Q: What does ML-r²SCAN+rVV10 give for H10C17S2N2 in P-1?
A: The electron effective mass m* is 3.7 m0.